Throughout this document, values are a machine-learned model's estimates of what the named functional would produce, not calculations or measurements. Some random noise has been added.

The predicted neutral complex binding energy for N on the O sublattice paired with the H_i defect at nearest-neighbour distance in rhombohedral LaAlO3, using estimated HSE06, is 4.1 eV.
When the Nb-on-Al substitution as a nearest neighbour of Mn at a site normally held by Al in AlAs (F-43m) (remark: all defects neutral) is treated with estimated HSE06, the pairwise binding energy is 0.8 eV.
Estimated HSE06 puts the binding energy (neutral pair relative to its separate neutral parts, positive if bound) for the first-neighbour pair formed by the Ca_W substitutional defect and C substituting for Se in monolayer WSe2 at 0.8 eV.
With the estimated HSE06 functional, the pair binding energy (energy of the isolated neutral defects minus that of the neutral pair) for the Pd-on-Ga substitution paired with Sb occupying one N site at nearest-neighbour distance in GaN works out to 2.8 eV.
Estimated neutral-pair binding energy (positive when the pair is more stable than its separate neutral parts) for one Zr atom in an interstitial position immediately neighbouring a single Y atom replacing Sn in litharge-type SnO (estimated HSE06): 0.8 eV.
In estimated HSE06, the binding energy (neutral pair relative to its separate neutral parts, positive if bound) associated with a pair of adjacent defects in bulk hexagonal BN comprising the N_i defect and the Cd_B substitutional defect is about 1.38 eV.
Checked the estimated HSE06 pair stabilization energy (energy saved by combining two neutral defects into a neutral complex) for one Fe atom adsorbed on the sheet as a nearest neighbour of a single Au adatom in monolayer MoSe2 and got about 1.61 eV.
Within estimated HSE06, the defect-pair binding energy for a single Mn atom replacing B with interstitial N as its nearest neighbour in BN (P63/mmc) (remark: all defects neutral) comes to 2.14 eV.
For CdTe (F-43m) containing one W atom in place of a host Cd atom and an interstitial O atom as nearest neighbours, the neutral-state binding energy expected from estimated HSE06 is 3.3 eV.
Next is the Cu_i defect and substitutional C on the As site side by side in BAs, where estimated HSE06 puts the defect binding energy (pair and separate parts all uncharged, positive means bound) at 1.59 eV.
With exchange and correlation described by estimated HSE06, the binding energy for the V_In defect in InP after capturing the Sc interstitial (remark: all defects neutral) is 4.47 eV.
According to estimated HSE06, the association energy (energy released on pairing, with all species neutral) for the Co_W substitutional defect paired with one Zr atom in place of a host W atom at nearest-neighbour distance in bulk 2H-WSe2 equals about 0.8 eV.
Next is the Ni interstitial paired with an interstitial Ti atom at nearest-neighbour distance in bulk 2H-MoS2 (remark: all defects neutral), where estimated HSE06 puts the pairwise binding energy at 0.55 eV.
We consider the nearest-neighbour pair of one P atom in place of a host Zr atom and a single Ag interstitial in ZrSiO4 (I41/amd), for which the estimated HSE06 association energy (energy released on pairing, with all species neutral) is 3.4 eV.
What does estimated HSE06 give for the binding energy (separated minus paired, all defects neutral) of Pd at an interstitial site and La substituting for Cd on neighbouring sites in zinc-blende CdTe? about 0.5 eV.
If you need the binding energy for the Ru-on-Te substitution and C at a site normally held by Mo on neighbouring sites in monolayer MoTe2 (remark: all defects neutral), estimated HSE06 gives about 2.4 eV.
